Compound  Space group  Method  Remark  Result
SrSe (100) grown on AlP (100)  -  ML-r2SCAN+rVV10 with HSE06 band edges  -  valence offset (film less substrate) -0.59 eV
K2Se (110) grown on ZnO (10-10)  -  ML-r2SCAN+rVV10 with HSE06 band edges  -  valence offset (film less substrate) 0.91 eV
La4Hf3O12  P-1  ML-r²SCAN  -  electronic permittivity 4.22
Ti7TaC8  Fm-3m  ML-r²SCAN  without LO-TO splitting  highest zone-center phonon 738 cm-1